These calculated values have been blurred a little, so none is exact

gallium phosphide GaP, sulfur-vacancy pair (S_P–V_Ga); approximate HSE (remark: at or just beyond a band edge in HSE06); transition level above valence band (+1/0): -0.26 eV